Neural-network predictions

[ML-r2SCAN+rVV10] Si2SnIr2Se9 (space group P21/c): isotropic average of the lattice thermal conductivity tensor at room temperature without isotopic disorder (phonon Boltzmann equation, r2SCAN meta-GGA) = 4.3 W m-1 K-1
[ML-r2SCAN] spodumene (LiAlSi2O6), at 300 K: phonon thermal conductivity of the isotopically pure crystal = 5.2 W m-1 K-1
[ML-r2SCAN] Sr3Mg2Cu2As4 (space group #164), at 300 K: phonon thermal conductivity of the isotopically pure crystal = 4.0 W m-1 K-1
[ML-r2SCAN+U] NU3O8 (space group #38), at 300 K: phonon thermal conductivity of the isotopically pure crystal = 4.5 W m-1 K-1
[ML-r2SCAN+U] CoGaInO4 (space group #91), at 300 K: phonon thermal conductivity of the isotopically pure crystal = 15.5 W m-1 K-1
[ML-r2SCAN+rVV10] ordered CsSn0.25Ge0.75SbS4 (space group #129): isotropic average of the lattice thermal conductivity tensor at room temperature without isotopic disorder (phonon Boltzmann equation, r2SCAN meta-GGA) = 0.50 W m-1 K-1
[ML-r2SCAN] NaGaSi7 (space group #12), temperature: 300: isotropic average of the lattice thermal conductivity tensor at room temperature without isotopic disorder (phonon Boltzmann equation, r2SCAN meta-GGA) = 6.2 W m-1 K-1
[ML-r2SCAN+U] Ni2VO3(PO4) (space group #216), at 300 K: phonon thermal conductivity of the isotopically pure crystal = 3.21 W m-1 K-1
[ML-r2SCAN] BaCO3 (space group #62): isotropic average of the lattice thermal conductivity tensor at room temperature without isotopic disorder (phonon Boltzmann equation, r2SCAN meta-GGA) = 2.55 W m-1 K-1
[ML-r2SCAN] Ag7NbS6 (space group Pc), temperature: 300: isotropic average of the lattice thermal conductivity tensor at room temperature without isotopic disorder (phonon Boltzmann equation, r2SCAN meta-GGA) = 0.271 W m-1 K-1
[ML-r2SCAN+rVV10] Al6Zn3Te9Se5S2 (space group #1), at 300 K: phonon thermal conductivity of the isotopically pure crystal = 3.03 W m-1 K-1
[ML-r2SCAN+rVV10] SrAg2SiS4 (space group I-42m), at 300 K: phonon thermal conductivity of the isotopically pure crystal = 0.95 W m-1 K-1